YAgBa2Se4 (Pmn21) | ML-r2SCAN+rVV10 | distance to the next conduction band: 0.11 eV
cubic Ca3In2Ti3O12 (Ia-3d) | ML-r²SCAN | distance to the next conduction band: 0.14 eV
trigonal AcLaMg4Ta2N8 (P-31c) | ML-r²SCAN | distance to the next conduction band: 0.20 eV
orthorhombic HfO(NO3)2 (Pnma) | ML-r2SCAN+rVV10 | distance to the next conduction band: 0.00 eV
triclinic C38H34P6 (P-1) | ML-r2SCAN+rVV10 | distance to the next conduction band: 0.05 eV
monoclinic SnCSe2N (C2/m) | ML-r2SCAN+rVV10 | distance to the next conduction band: 0.46 eV
KH2Cl3 (P21/m) | ML-r2SCAN+rVV10 | distance to the next conduction band: 0.75 eV
rhombohedral Cs8TeSeS10 (R3m) | ML-r²SCAN | distance to the next conduction band: 0.28 eV
CsBi2AgS4 (Cmcm) | ML-r2SCAN+rVV10 | distance to the next conduction band: 0.10 eV
orthorhombic C3H5NO2SZn (P212121) | ML-r2SCAN+rVV10 | distance to the next conduction band: 0.00 eV
rhombohedral Ba5Hf3Ti2O15 (R3m) | ML-r²SCAN | distance to the next conduction band: 0.02 eV
trigonal NaTl3Mo2O8 (P-3m1) | ML-r²SCAN | distance to the next conduction band: 0.10 eV
triclinic CuC5AsH3Br4 (P-1) | ML-r2SCAN+rVV10 | distance to the next conduction band: 0.78 eV
triclinic Zr8SiBi2O21 (P-1) | ML-r²SCAN | distance to the next conduction band: 0.17 eV
MgV2Ir3Sb3 (Cc) | ML-r²SCAN | distance to the next conduction band: 0.10 eV
TeH5C8NO8 (C2/c) | ML-r2SCAN+rVV10 | distance to the next conduction band: 0.02 eV
monoclinic Ge3H16N6O2S3 (C2/c) | ML-r2SCAN+rVV10 | distance to the next conduction band: 0.49 eV
GeH3Br2NO5F2 (P-1) | ML-r2SCAN+rVV10 | distance to the next conduction band: 0.08 eV
C5H3N3 (P212121) | ML-r2SCAN+rVV10 | distance to the next conduction band: 0.00 eV
RbPaSe3 (Pm-3m) | ML-r2SCAN+rVV10 | distance to the next conduction band: 0.00 eV
cubic Cs3CrH6 (Fm-3m) | ML-r²SCAN | distance to the next conduction band: 0.28 eV
orthorhombic RaH2 (Pbca) | ML-r²SCAN | distance to the next conduction band: 0.12 eV
triclinic H27C21SeN5O3 (P-1) | ML-r2SCAN+rVV10 | distance to the next conduction band: 0.11 eV
BaSc2F8 (C2/m) | ML-r²SCAN | distance to the next conduction band: 0.10 eV
orthorhombic Sr3AlP3 (Cmce) | ML-r2SCAN+rVV10 | distance to the next conduction band: 0.32 eV
Na3VO2Te2 (Pbca) | ML-r²SCAN | distance to the next conduction band: 0.00 eV
trigonal Ra3Sc2WO9 (P-3m1) | ML-r²SCAN | distance to the next conduction band: 0.14 eV
triclinic Si13H17SnO2Se (P-1) | ML-r2SCAN+rVV10 | distance to the next conduction band: 0.19 eV
triclinic C14H15ClIr2OMg (P-1) | ML-r2SCAN+rVV10 | distance to the next conduction band: 0.07 eV
monoclinic Li3AlF6 (P21/c) | ML-r²SCAN | distance to the next conduction band: 1.39 eV
SrGaSnH (P3m1) | ML-r²SCAN | distance to the next conduction band: 1.10 eV
orthorhombic KRb3Br4 (Cmmm) | ML-r2SCAN+rVV10 | distance to the next conduction band: 1.17 eV